Surrogate-model predictions

formula	theory	remark	work of separation [J/m²]
Ta2N(11-2-1)/FePd(101) stack	ML-estimated r2SCAN+rVV10	-	3.7
Zr5Te4(100)/Co2MnGa(110) stack	ML-estimated r2SCAN+rVV10	-	1.7
Na(110) on BaO-ended BaSnO3(001) (cubic perovskite structure)	ML-estimated r2SCAN+rVV10	this method failed a lab check: a work of adhesion's change between two substrates	0.5
Co2FeAl(111)/CaZn2P2(0001) stack	ML-estimated r2SCAN+rVV10	this method failed a lab check: work of separation	3
In(110)/SmRh(110) stack	ML-estimated r2SCAN+rVV10	-	1.9
LiGaO2(010) (β-NaFeO2 structure)/Mg(0001) interface	ML-estimated r2SCAN+rVV10	this method failed a lab check: a work of adhesion's change between two substrates	1.4
NaBr(100)/CsAu(110) stack	ML-estimated r2SCAN+rVV10	-	0.3
Pm-3m MgAg(110) on P42/mnm SnO2(110)	ML-estimated r2SCAN+rVV10	this method failed a lab check: work of separation	2
LaRh2(110)/cubic GeTe(110) stack	ML-estimated r2SCAN+rVV10	this method failed a lab check: work of separation	2.5
LiC(011)/ScNiSb(110) stack	ML-estimated r2SCAN+rVV10	-	1
Fd-3m Ge(100) on Fm-3m NaI(100)	ML-estimated r2SCAN+rVV10	-	0.3
HfTe5(010)/RhTe(10-11) stack	ML-estimated r2SCAN+rVV10	-	0.9
NbRuSb(110)/InP(110) stack	ML-estimated r2SCAN+rVV10	-	2.2
K2S(111)/PbBr2(001) stack	ML-estimated r2SCAN+rVV10	-	0.4
Ni(110)/W5Si3(110) stack	ML-estimated r2SCAN+rVV10	-	5.3
Cd(0001) on NiSi(210) (MnP structure)	ML-estimated r2SCAN+rVV10	this method has passed no lab check, and failed one on pairs that react	1.8
Ni3C(11-23)/CuAlS2(103) stack	ML-estimated r2SCAN+rVV10	this method failed a lab check: work of separation	2.1
Pr(0001)/Os(10-11) stack	ML-estimated r2SCAN+rVV10	-	4.1
Pt2B(0001)/Tm(0001) stack	ML-estimated r2SCAN+rVV10	-	4.7
PdHg(111)/Ir2P(100) stack	ML-estimated r2SCAN+rVV10	-	3.1
Y5Si3(10-10)/LiZn(100) stack	ML-estimated r2SCAN+rVV10	-	1.7
CrN(100)/ThOTe(001) stack	ML-estimated r2SCAN+rVV10	-	0.6
NbPd3(112)/PtCoO2(0001) stack	ML-estimated r2SCAN+rVV10	-	5.9
Bi2SiO5(100)/Cu2ZnGeS4(001) stack	ML-estimated r2SCAN+rVV10	-	0.6